Zr4MnN4 (C2/m); ML-DFT (r2SCAN); cohesive energy: 6.67 eV/atom
AlMnGaS (P-3m1); ML-DFT (r2SCAN); Poisson ratio: 0.240